These calculated values have been blurred a little, so none is exact.

The valence offset (film less substrate) for a CrCl3(0001) (R-3)/InGa3N4(010) (Cm) [wurtzite (11-20)] heterostructure, according to approximate r2SCAN+rVV10 with HSE06 band edges, is -2.44 eV.
Note on a SrF2(111) (Fm-3m)/SnS2(0001) (P-3m1) heterostructure: valence offset (film less substrate) with approximate r2SCAN+rVV10 with HSE06 band edges is about -1.80 eV.
For a system consisting of a Ba3W2O9(11-20) (R-3c)/Te(10-10) (P3_121) heterostructure, the approximate r2SCAN+rVV10 with HSE06 band edges valence offset (film less substrate) is about -1.5 eV.
When an InGaAs2(112) (P-4m2) [zincblende (110)]/SrBiO3(010) (P2_1/c) heterostructure is treated with approximate r2SCAN+rVV10 with HSE06 band edges, the valence offset (film less substrate) is about 0.75 eV.
The approximate r2SCAN+rVV10 with HSE06 band edges value of the valence offset (film less substrate) for a NbRuSb(100) (F-43m)/AcOCl(001) (P4/nmm) heterostructure is about 3.2 eV.
Going by approximate r2SCAN+rVV10 with HSE06 band edges, the valence offset (film less substrate) for a BaTe3(001) (P-42_1m)/Bi2OS2(001) (P4/nmm) heterostructure should be -0.90 eV.
At the approximate r2SCAN+rVV10 with HSE06 band edges level, the valence offset (film less substrate) for Pbcn BiVO4(010) on Cmcm Ca3VN3(100) is -2.89 eV.
This section concerns a ZnP2(001) (P4_32_12)/Sc2O3(100) (Ia-3) heterostructure, whose valence offset (film less substrate) in approximate r2SCAN+rVV10 with HSE06 band edges is about 1.87 eV.
For a system consisting of Pmn21 Ag3PS4(010) on R-3m Bi2Te3(0001), the approximate r2SCAN+rVV10 with HSE06 band edges valence offset (film less substrate) is about -0.66 eV.
